Estimated by a model fitted to DFT

Compound & Space group & Case & Functional & Result \\
\hline
ZrO2 & P21/c & vanadium migration by the interstitial mechanism, monoclinic, charge +4 & ML-predicted r²SCAN & migration barrier 2.18 eV \\
4H-SiC & - & Mo on Si moving with a neighbouring V_Si, q = 0 & estimated HSE06 & rate-limiting migration barrier 5.66 eV \\
C & Fd-3m & Sc migration by the vacancy mechanism, diamond-cubic, on C's site, paired with a vacancy of C, charge -1 & ML-r2SCAN & migration energy 8.68 eV \\
monoclinic HfO2 & - & I interstitial in charge state -1 & ML-predicted HSE06 & migration barrier 1.71 eV \\
Al2O3 & R-3c & interstitial Cl in the +3 charge state, corundum & estimated r2SCAN & migration barrier 2.79 eV \\
CdTe & - & substitutional S on the Te sublattice diffusing with a Te vacancy with charge 0, zinc-blende & ML-r2SCAN & long-range migration barrier 1.59 eV \\
ZnSe & - & C_Se bound to a nearest-neighbour Se vacancy with charge -2, zinc-blende & ML-predicted r2SCAN & rate-limiting migration barrier 2.34 eV \\
zinc-blende GaSb & - & S_i in charge state -2 & ML-predicted r2SCAN & migration enthalpy 1.16 eV \\
Cu2O & Pn-3m & Au_i with charge +1, cuprite & surrogate r2SCAN & migration barrier 0.68 eV \\
rhombohedral YOF & - & Zr_int [+2] & ML-predicted r2SCAN & diffusion barrier 1.92 eV \\
BeO & P63mc & mobile interstitial Hf in charge state +4, wurtzite & surrogate r2SCAN & kinetic barrier to long-range diffusion 3.03 eV \\
BAs & F-43m & silicon migration by the interstitial mechanism, zinc-blende, charge 0 & estimated HSE06 & migration barrier 1.3 eV \\